Calculated results with some random noise added

[approximate HSE06] monoclinic HfO2, Sr_Hf substitution next to a H_i interstitial: binding energy (positive if they attract) (Sr_Hf(-2) + H_i(-1) → Sr_Hf–H_i(-3)) = 0.13 eV